Estimates, from a fitted model

The ML-estimated thermal conductivity λ shown by Nd₃Dy₅O₁₂ is 2.34 W/(m K).

The ML-estimated thermal conductivity λ shown by PtI is 34.3 W/(m K).

The ML-estimated thermal conductivity λ shown by tetragonal EuCu₁.₈₈Ag₀.₁₂As₂ [I4/mmm] is 9.5 W/(m K).

The ML-estimated thermal conductivity λ shown by Cl₂O₅ is 0.67 W/(m K).

The ML-estimated thermal conductivity λ shown by Sr₂ScAlO₅ is 4.38 W/(m K).

The ML-estimated thermal conductivity λ shown by AgGa₅S₈ is 2.38 W/(m K).